At the ML-r2SCAN and r2SCAN+rVV10 level, ordered CdSe₀.₂₅S₀.₇₅ (Cmmm) shows a static relative permittivity of 25.
According to ML-DFT-r2SCAN, Ga₄Ta₂Mg₃Si₅O₂₄ (C2/m) has a static relative permittivity of 12.
At the ML-r2SCAN+U and HSE06 level, Cd₄Ca₂Ba₃K₆O₁₂ (Pmm2) shows a static relative permittivity of 14.
At the ML-r2SCANh level, Cs2HgSiTe4 (I-42m) shows a static relative permittivity of 9.
According to ML-r2SCAN+U and HSE06, Mn₂VO₇As (Cm) has a static relative permittivity of 11.
According to ML-B3LYP, K3Sc3SiGe2O12 (P31c) has a static relative permittivity of 10.
According to ML-r2SCAN and r2SCAN+rVV10, ordered Hg₀.₅Zn₀.₅Te (I-42d) has a static relative permittivity of 15.
According to ML-DFT-r2SCAN, InScO₃ (P6₃/mmc) has a static relative permittivity of 17.
According to ML-DFT-r2SCAN, Si₂Ag₄S₃O₃ (P1) has a static relative permittivity of 10.
According to ML-DFT-r2SCAN, GaTa₆Mg₃Ba₃N₁₅ (P2₁/c) has a static relative permittivity of 18.
According to ML-r2SCAN and PBEsol+U, Cr2InBiB2S9 (P-1) has a static relative permittivity of 20.
At the ML-r2SCAN+U and HSE06 level, GeVO₅P (P-1) shows a static relative permittivity of 12.
According to ML-DFT-r2SCAN, ordered Sr₀.₇₅Ca₀.₂₅B₂O₄ (P-1) has a static relative permittivity of 7.
At the ML-DFT-r2SCAN level, CuScSrS₃ (P2₁/c) shows a static relative permittivity of 17.
At the ML-r2SCAN and r2SCAN+rVV10 level, Mg₃SbAsP₂ (P-6m2) shows a static relative permittivity of 25.
According to ML-r2SCANh, CdBaTeAs₂O₉ (P-1) has a static relative permittivity of 12.